Estimated by a model fitted to DFT

AgMg(110)/Zr-terminated orthorhombic perovskite-type calcium zirconate (010) stack
functional: estimated r²SCAN+rVV10
remark: this method failed a lab check: a work of adhesion's change between two substrates
work of separation W_sep: 1.1 J m-2

cubic trivanadium silicide (110) on top of cubic PtSn2(110)
functional: estimated r²SCAN+rVV10
work of separation W_sep: 3.06 J m-2

tetragonal zirconium germanate (112) on top of cubic potassium bromide (100)
functional: estimated r²SCAN+rVV10
work of separation W_sep: 0.45 J m-2

rhombohedral PdCoO2(01-15) on top of silica(001) (I-42d)
functional: estimated r²SCAN+rVV10
remark: this method failed a lab check: work of separation
work of separation W_sep: 1.9 J m-2